Surrogate-model predictions

polar orthorhombic HfO2 (space group Pca21), B_Hf-Se_O pair by estimated HSE06 (remark: shallow levels aren't counted) → position of the +7/+5 level above the VBM 0.48 eV
cubic BAs (space group F-43m), first-neighbour pair formed by In occupying one B site and one Se atom in place of a host As atom by ML-estimated HSE06 (remark: shallow levels aren't counted) → location of ε(+1/-1) above the valence band edge 1.71 eV
α-Al2O3 (space group R-3c), Ba on Al's site next to interstitial vanadium (V, which isn't a vacancy) by estimated HSE06 (remark: shallow levels aren't counted) → transition level (4+/3+) above Ev 0.08 eV
sinoite (Si2N2O), N monovacancy next to Hf on the Si sublattice by ML-HSE06 (remark: shallow levels aren't counted) → -1/-2 level relative to the VBM 5.85 eV
Hf0.5Zr0.5O2 in hafnia's polar orthorhombic form, with Hf and Zr in alternate (001) planes, Re occupying one Zr site next to O at an interstitial site by ML-HSE06 (remark: shallow levels aren't counted) → E(+3/+1) − E_VBM 1.64 eV
c-Si, vacancy of Si next to interstitial N by ML-predicted HSE06 (remark: shallow levels aren't counted) → position of the 0/-1 level above the VBM 0.78 eV
cubic Sc2O3 (space group Ia-3), substitutional Nb on the Sc site adjacent to N occupying one O site by estimated HSE06 (remark: shallow levels aren't counted) → +4/+3 ionization level above the VBM 1.12 eV
monoclinic ZrO2, single Zr vacancy as a nearest neighbour of the Se-on-O substitution by estimated HSE06 (remark: shallow levels aren't counted) → energy of the 0/-2 transition above the valence band top 2.3 eV
β-Si3N4, Li on Si's site next to Nb on Si's site by estimated HSE06 (remark: shallow levels aren't counted) → position of the -2/-3 level above the VBM 4.93 eV
wurtzite AlN (space group P63mc), nearest-neighbor pair of interstitial sodium and an arsenic atom occupying a nitrogen site by ML-HSE06 (remark: shallow levels aren't counted) → position of the +1/-1 level above the VBM 5.26 eV
zinc-blende SiGe (space group F-43m), first-neighbour pair formed by the In_Si substitutional defect and an extra Fe atom between lattice sites, an ordered alloy by ML-predicted HSE06 (remark: shallow levels aren't counted) → thermodynamic 0/-1 level above the valence band 0.86 eV
hexagonal GaN, B_Ga substitution paired with a Fe atom at an interstitial site by ML-HSE06 (remark: shallow levels aren't counted) → transition level above valence band (+3/+2) 0.2 eV
alpha-quartz GeO2, C_Ge-C_i pair by estimated HSE06 (remark: shallow levels aren't counted) → location of ε(0/-2) above the valence band edge 5.19 eV
bulk hexagonal BN, substitutional Sb on the B site directly beside Na occupying one B site by ML-estimated HSE06 (remark: shallow levels aren't counted) → position of the -1/-2 level above the VBM 4.01 eV
CuAu-I ordered InGaAs2, Zr substituting for Ga next to the In vacancy, an ordered alloy by estimated HSE06 (remark: shallow levels aren't counted) → E(0/-1) − E_VBM 0.22 eV
hexagonal La2O3, Ti_La substitutional defect directly beside the O interstitial by estimated HSE06 (remark: shallow levels aren't counted) → transition level for +1/-1 relative to the VBM 1.85 eV
4H-SiC (space group P63mc), Ta_Si-V_C complex by estimated HSE06 (remark: shallow levels aren't counted) → (0/-1) level measured from the valence band maximum 1.76 eV
cubic diamond (C), nearest-neighbour configuration of Al occupying one C site and Ti occupying one C site by surrogate HSE06 (remark: shallow levels aren't counted) → ε(+1/0) − E_V 1.48 eV
Cu2O (space group Pn-3m), substitutional Cl on the O sublattice next to Cl replacing an O atom by ML-predicted HSE06 (remark: shallow levels aren't counted) → +2/0 ionization level above the VBM 0.86 eV
α-tin(II) oxide, pair made of a vanadium interstitial defect and a Ta dopant on a Sn site by estimated HSE06 (remark: shallow levels aren't counted) → ε(+4/+3) − Ev 0.15 eV
rhombohedral perovskite LaAlO3, phosphorus replacing a lanthanum atom next to a Li_i interstitial by ML-estimated HSE06 (remark: shallow levels aren't counted) → ε(-1/-2) referenced to the valence band edge 4.65 eV
bixbyite In2O3, one Ga atom in place of a host O atom adjacent to the Mn_In substitutional defect by estimated HSE06 (remark: shallow levels aren't counted) → 0/-1 thermodynamic level (from VBM) 2.49 eV
beta-Ga2O3 (space group C2/m), Br replacing an O atom paired with a C_O substitution by ML-HSE06 (remark: shallow levels aren't counted) → +5/+1 charge-state transition energy above the VBM 1.96 eV
zincite (ZnO), Ag on Zn's site next to Be on Zn's site by estimated HSE06 (remark: shallow levels aren't counted) → 0/-1 level relative to the VBM 1.26 eV
bixbyite Y2O3, single Li interstitial directly beside the Na_Y substitutional defect by ML-HSE06 (remark: shallow levels aren't counted) → ε(+1/0) above the valence band maximum 0.69 eV
crystalline InGaZnO4, with Ga and Zn ordered in rows, nearest-neighbor pair of a missing Ga atom and Al replacing an In atom by ML-estimated HSE06 (remark: shallow levels aren't counted) → transition level above valence band (-2/-3) 1.72 eV
anatase TiO2, Nb occupying one Ti site next to a single Se atom replacing O by ML-HSE06 (remark: shallow levels aren't counted) → (+8/+7) level measured from the valence band maximum 0.44 eV
zircon, ZrSiO4, vacant O site beside As at an O site by ML-HSE06 (remark: shallow levels aren't counted) → E(+5/+4) − E_VBM 0.88 eV
sphalerite (ZnS), Ag_Zn substitutional defect next to substitutional Li on the Zn site by estimated HSE06 (remark: shallow levels aren't counted) → transition level above valence band (0/-1) 0.37 eV
CaF2 (space group Fm-3m), Mo_Ca substitutional defect and Se at a site normally held by F on neighbouring sites by estimated HSE06 (remark: shallow levels aren't counted) → ε(+1/0) referenced to the valence band edge 5.03 eV
zinc-blende InP, single B atom replacing In adjacent to Ga occupying one P site by ML-estimated HSE06 (remark: shallow levels aren't counted) → position of the 0/-1 level above the VBM 0.92 eV
zinc-blende GaAs, complex of substitutional Ga on the As sublattice and interstitial Fe by ML-HSE06 (remark: shallow levels aren't counted) → thermodynamic charge transition level (+1/0) from the valence band 0.16 eV